Rough figures, taken from calculations and perturbed at random

| Crystal | Space group | System | Method | Remark | Result |
|---|---|---|---|---|---|
| HfZrO4 | Pc | Ga on Hf's site next to Ti on Hf's site, an ordered alloy | approximate HSE06 | - | defect-pair binding energy for Ga_Hf(-1) + Ti_Hf(-2) → Ga_Hf–Ti_Hf(-3) -0.07 eV |
| baddeleyite-type HfO2 | - | 1NN complex of Zr occupying one Hf site with In on the Hf sublattice | approximate HSE06 | the host may rearrange around In_Hf(+1) | binding energy (positive if they attract) (Fermi level at the host's own trapped hole's level) 0 eV |
| monoclinic ZrO2 | - | La at a site normally held by Zr paired with Ca substituting for Zr at nearest-neighbour distance | approximate HSE06 | the host may rearrange around Ca_Zr–La_Zr(0); the host may rearrange around Ca_Zr(0) | binding energy of the neutral pair 0.9 eV |